Surrogate-model predictions

| compound | space group | system | theory | remark | result |
|---|---|---|---|---|---|
| monoclinic HfO2 | P21/c | Mo on Hf's site next to Y on Hf's site | ML-hybrid DFT (HSE06) | shallow levels aren't counted | (-1/-2) level relative to the valence band maximum 4.82 eV |
| 3C-SiC | - | complex of tellurium at the silicon position and gallium at the carbon position | ML-hybrid DFT (HSE06) | shallow levels aren't counted | (+2/+1) level relative to the valence band maximum 0.31 eV |
| wurtzite GaN | P6₃mc | complex of manganese in an interstitial position and phosphorus at the gallium position | surrogate hybrid DFT (HSE06) | shallow levels aren't counted | (+1/0) level relative to the valence band maximum 2.81 eV |
| monoclinic Ga₂O₃ | - | complex of lithium in an interstitial position and iron in an interstitial position | ML-predicted hybrid DFT (HSE06) | shallow levels aren't counted | (+3/+2) level relative to the valence band maximum 1.77 eV |
| cubic diamond (C) | - | complex of chromium in an interstitial position and a substitutional boron impurity | ML-hybrid DFT (HSE06) | shallow levels aren't counted | (+1/0) level relative to the valence band maximum 3.09 eV |
| diamond-cubic Ge | Fd-3m | Ga on Ge's site next to interstitial Cr | ML-estimated hybrid DFT (HSE06) | shallow levels aren't counted | (+1/0) level relative to the valence band maximum 0.41 eV |
| α-Al₂O₃ | R3̄c | complex of hydrogen in an interstitial position and strontium at the aluminum position | ML-hybrid DFT (HSE06) | shallow levels aren't counted | (0/-2) level relative to the valence band maximum 6.04 eV |
| hexagonal BN | - | complex of fluorine at the nitrogen position and beryllium at the boron position | surrogate hybrid DFT (HSE06) | shallow levels aren't counted | (+1/0) level relative to the valence band maximum 3.78 eV |
| bixbyite In₂O₃ | - | complex of fluorine at the oxygen position and beryllium at the indium position | ML-hybrid DFT (HSE06) | shallow levels aren't counted | (+1/0) level relative to the valence band maximum 0.75 eV |
| 2H-WSe₂ | P6₃/mmc | complex of phosphorus at the tungsten position and nitrogen at the selenium position | surrogate hybrid DFT (HSE06) | shallow levels aren't counted | (-1/-2) level relative to the valence band maximum 0.89 eV |
| ZrSiO4 | I41/amd | Ba on Si's site next to La on Zr's site | ML-predicted hybrid DFT (HSE06) | shallow levels aren't counted | (0/-1) level relative to the valence band maximum 1.27 eV |
| monoclinic ZrO₂ | - | complex of hafnium at the zirconium position and calcium at the zirconium position | surrogate hybrid DFT (HSE06) | shallow levels aren't counted | (0/-2) level relative to the valence band maximum 1.26 eV |